Learned estimates of DFT results for materials that may not exist:

1. Cl₂Re₃S₄Tl (No. 2): ML-r2SCAN+rVV10 hole effective mass 3.3 m_e